AgAlSe2 (I-42d), Si on Al's site, in the growth that favours it most / ML-r²SCAN with HSE06 band edges (remark: further charges may be stable) / formation energy with Fermi level at valence band top (charge +1): -0.63 eV